Surrogate-model predictions

Task: estimate the ML-estimated r2SCAN+rVV10 result for the tetragonal HfSiS(001)/cubic LaRu2(100) interface.
Answer: work of separation 1.75 J/m²

Task: estimate the ML-estimated r2SCAN+rVV10 result for Immm Ti3B4(001) on Fd-3m Lu2Ti2O7(100) (remark: this method failed a lab check: work of separation).
Answer: work of separation 1.71 J/m²

Task: estimate the ML-estimated r2SCAN+rVV10 result for P63/mmc Cd(0001) on Fd-3m LaPt2(110).
Answer: work of separation 2.1 J/m²

Task: estimate the ML-estimated r2SCAN+rVV10 result for the cubic LaH2(111)/hexagonal YCu5(10-10) interface.
Answer: work of separation 1.71 J/m²